ML estimates (not calculations).

With ML-DFT (r2SCAN), we obtain for orthorhombic Zn3TiO5 [Pca21] a ΔEf of -2.18 eV atom⁻¹.

Calculations on Hf2NbRh5 [Pbam] with ML-DFT (r2SCAN) yield a ΔEf of -0.83 eV atom⁻¹.

Calculations on Ti6CuAl5 [Cmmm] with ML-DFT (r2SCAN) yield a ΔEf of -0.38 eV atom⁻¹.

With ML-r2SCAN+rVV10, we obtain for orthorhombic Sc2Ag6GeTe6Se20 [Ima2] a ΔEf of -0.32 eV atom⁻¹.

Calculations on monoclinic O4H4Ti2Br6N2 [P21/c] with ML-r2SCAN+rVV10 yield a ΔEf of -1.34 eV atom⁻¹.

With ML-r2SCAN+rVV10, we obtain for trigonal InMoS3 [P-31m] a ΔEf of -0.70 eV atom⁻¹.

With ML-DFT (r2SCAN), we obtain for orthorhombic Si5Ta3 [Pmmn] a ΔEf of -0.41 eV atom⁻¹.

Calculations on Y2LuInTc2 [P63/mmc] with ML-DFT (r2SCAN) yield a ΔEf of -0.26 eV atom⁻¹.

Calculations on W12C12H [P-6m2] with ML-DFT (r2SCAN) yield a ΔEf of -0.13 eV atom⁻¹.

With ML-r2SCAN+rVV10, we obtain for tetragonal CuAlSnSe4 [P4122] a ΔEf of -0.59 eV atom⁻¹.

Calculations on Y2AgAlSe5 [Cc] with ML-r2SCAN+rVV10 yield a ΔEf of -1.49 eV atom⁻¹.

Calculations on orthorhombic BaB5O4 [Pmn21] with ML-r2SCAN+U yield a ΔEf of -2.03 eV atom⁻¹.